Surrogate-model predictions

{"formula": "P42/mnm ZnSb2O6(101) covered by Pm-3m LiTl(110)", "xc": "surrogate r2SCAN+rVV10", "remark": "this method failed a lab check: work of separation", "work of separation W_sep [J m-2]": 2.17}
{"formula": "R-3 NiTiO3(0001) covered by P63/mcm Nb5N6(0001)", "xc": "surrogate r2SCAN+rVV10", "remark": "this method failed a lab check: work of separation", "work of separation W_sep [J m-2]": 4.09}
{"formula": "Fm-3m Mg2Si(111) covered by Fm-3m NaF(100)", "xc": "surrogate r2SCAN+rVV10", "work of separation W_sep [J m-2]": 0.53}
{"formula": "Fd-3m LaPt2(110) covered by Pm-3m TiIr3(110)", "xc": "surrogate r2SCAN+rVV10", "work of separation W_sep [J m-2]": 4.38}
{"formula": "F-43m AlAs(110) covered by R-3m RbHoO2(10-11)", "xc": "surrogate r2SCAN+rVV10", "work of separation W_sep [J m-2]": 0.95}
{"formula": "I4/mmm SrGa4(112) on P4/nmm AgLaOS(102)", "xc": "surrogate r2SCAN+rVV10", "remark": "this method failed a lab check: work of separation", "work of separation W_sep [J m-2]": 1.01}
{"formula": "Fm-3m CaF2(111) covered by P6/mmm FeSn(0001)", "xc": "surrogate r2SCAN+rVV10", "remark": "this method failed a lab check: work of separation", "work of separation W_sep [J m-2]": 0.26}
{"formula": "P63/mmc VP(10-10) covered by Pbam Ti9Se2(010)", "xc": "surrogate r2SCAN+rVV10", "work of separation W_sep [J m-2]": 2.15}